Estimates, from a fitted model

The material of interest, H4CuBr2O2, has an ML-estimated refractive index of 1.79.
The material of interest, SrYGe4N7, has an ML-estimated refractive index of 2.29.